Estimates, from a fitted model

Columns: ML-estimated static dielectric constant; ML-estimated formation enthalpy [eV per atom]
LuTiO3, 15.2, -3.54
Ce2SiSeS4, 13.0, -1.89
As₃O₂F₅, 8.5, -1.90
HoZnO₃, 15.6, -2.81
ErCu₄B₃O₁₀, 8.6, -2.05
Fm-3m Li0.25Cs0.75F, 8.7, -2.93
BaTi₂PbO₆, 327, -2.99
Sr₁.₂Ba₀.₈DyNbCe₀.₀₁₈O₆.₀₄, 34.9, -3.41
thulium tantalate, 16.8, -3.57